compound	space group	case	method	result
TlCuTiS3	Cmcm	-	ML-r2SCAN	high-frequency polarizability α_∞ 22.3 Å³ per formula unit
Nb5Ru4B	P-1	-	ML-r2SCAN	N(E_F) with SOC 0.67 per eV per atom
Fr2LiVS4	P-1	at 300 K	ML-r2SCAN+rVV10	median mean free path of heat-carrying phonons 12.1 nm
K2AuBr3	Pnma	-	ML-r2SCAN+rVV10	vib. free energy (600 K) -257 meV atom⁻¹